Rough figures, taken from calculations and perturbed at random

Calculations on sulfur at an oxygen site beside nitrogen in place of one oxygen atom in monoclinic HfO2 with approximate HSE06 (remark: a level of N_O–S_O may be missing) yield a neutral-state association energy of 0.26 eV.